LaMoO2Cl2 (P4mm, #99) by ML-r²SCAN shifted to the HSE06 gap -> refractive index at 589 nm (along c) 2.19